Task: estimate the ML-hybrid DFT (HSE06) result for strontium at the silver position (Sr_Ag) in ordered AgInSe₁.₅S₀.₅ (C2) (remark: further charges may be stable).
Answer: transition level above valence band (+1/0) 1.12 eV